Values estimated by a neural network for materials that may not exist (not first-principles results).

ML-r2SCAN run on Hf3Rh5/ZnO(000-1) finished: interface energy = -1.26 J m-2
ML-r2SCAN run on TaS2/Si(001) finished: interface energy = 0.59 J m-2
ML-r2SCAN run on TaB on Cd2SeTe(001) finished: interface energy = 1.83 J m-2
ML-r2SCAN run on ErPt2/InAlP2(110) finished: interface energy = 0.35 J m-2
ML-r2SCAN run on PtPb4 on AlAs(110) finished: interface energy = 0.78 J m-2
ML-r2SCAN run on Tl/ZnO(10-10) finished: interface energy = 0.91 J m-2
ML-r2SCAN run on Li on 4H-SiC(000-1) finished: interface energy = 1.14 J m-2
ML-r2SCAN run on LaPb3/Ge(001) finished: interface energy = 0.24 J m-2
ML-r2SCAN run on PtGe2/c-BN(001) finished: interface energy = 4.56 J m-2
ML-r2SCAN run on AuCu3 on GaSb(001) finished: interface energy = 0.75 J m-2
ML-r2SCAN run on ScPt3/AlP(110) finished: interface energy = 0.50 J m-2
ML-r2SCAN run on Hf3Si2/CdS(0001) finished: interface energy = -0.43 J m-2
ML-r2SCAN run on Ti2Cu3/α-Ga2O3(0001) finished: interface energy = -3.32 J m-2
ML-r2SCAN run on YS/AlSb(001) finished: interface energy = 0.22 J m-2
ML-r2SCAN run on V on ZnO(0001) finished: interface energy = -2.82 J m-2
ML-r2SCAN run on Y3Si5/ZnO(10-10) finished: interface energy = -2.96 J m-2